Estimates, from a fitted model

Columns: ML-estimated total thermal conductivity [W/(cm K)]; ML-estimated bulk modulus [GPa]
C₆H₅O₈Yb: 0.0273, 22
yttrium indium sulfide (Y₃InS₆): 0.0178, 75
copper platinum oxide (Cu₂PtO₄): 0.060, 150
copper chromium tin sulfide (CuCr₀.₃₄Sn₁.₆₆S₄): 0.0114, 63
aluminum molybdenum fluoride (AlMo₃F₂₁): 0.0134, 14
KTl3Se2: 0.0055, 18
Co₄GeP₁₀: 0.153, 160
LaOFeTe2: 0.0140, 53